Estimates for ideal, clean interfaces

1. film of LaNi<sub>2</sub>(110) on MoC(10-10): ML-r²SCAN+rVV10 interface separation energy 4.1 J/m2
2. film of ScPd<sub>3</sub>(100) on HfN(100): ML-r²SCAN+rVV10 interface separation energy 3.08 J/m2
3. Pm-3m LaB6(111) on Im-3m Na(111): ML-r²SCAN+rVV10 interface separation energy 1.09 J/m2
4. film of LaSF(001) on AgLaOS(102): ML-r²SCAN+rVV10 interface separation energy 1.23 J/m2